Machine-learning estimates, not calculations

formula, space group, case, functional, remark, result
α-quartz silica, -, defect pair of a phosphorus dopant on an oxygen site and an yttrium dopant on a silicon site, ML-predicted DFT-HSE06, -, "binding energy of the complex ((P_O-Y_Si)× from P_O• + Y_Si′, energy cost of separating the pair) 2.44 eV"
HfZrO4, Pc, "B on Zr's site next to interstitial H, an ordered alloy", ML-DFT-HSE06, shallow levels aren't counted, donor level (+1/0) above Ev 0.79 eV